ML-r2SCAN gives CsNiU2S4 (Cmcm) a plasma frequency ωp of 1.01 eV.
ML-r2SCAN gives Ca8LaHo2Ta4GaO24 (P-1) an isotropic average of the lattice thermal conductivity tensor at 300 K without isotopic disorder (phonon Boltzmann equation, r2SCAN meta-GGA) of 2.33 W m-1 K-1.
an ML model of a dielectric-dependent hybrid + SOC predicts that a β-(AlxGa1−x)2O3 (x = 0.125)/β-Ga2O3 heterostructure on β-Al0.75Ga1.25O3(001) (remark: this method failed a lab check) has a conduction band offset Ec(β-Ga2O3) − Ec(β-Al0.25Ga1.75O3) of -0.20 eV.
ML-r2SCAN predicts that Zr17Fe7Sb7P7 (P-6m2) has a formation enthalpy of -0.91 eV per atom.
ML-r2SCAN+rVV10 predicts that the (10-10) surface of Sm3CuSnS7 (P63) has a γ_surf of 0.74 J/m^2.
ML-r2SCAN gives the (120) surface of ZrInBiO5 (P42/m) an ionization potential of 5.93 eV.
ML-r2SCAN+rVV10 gives Rb5GdO4 (Pmmn) a formation enthalpy of -1.82 eV per atom.
ML-r2SCAN predicts that amorphous SiO2/HfO2 with an oxide layer of 75% Eu and 25% Be (remark: a learned potential made the glass; this method failed a lab check; the HfO2 is largely crystalline) has a threshold-voltage change (ΔVTH) of -0.345 V.
ML-r2SCAN+rVV10 predicts that Na3VS4 (Pm) has a CBM effective mass of 3.7 m0.
ML-r2SCAN predicts that Ag8SeOF6 (P-42m) has a room-temperature resistivity of 106 μΩ cm.
ML-HSE06 gives Sc2TlHgS4 (C2) an estimated band gap of 0.76 eV.
ML-r2SCAN+rVV10 with HSE06 band edges predicts that Hf2N2S (0001) [P-3m1] on a zinc metasilicate (110) [C2/c] substrate has a valence band offset Ev(Hf2N2S) − Ev(ZnSiO3) of 2.61 eV.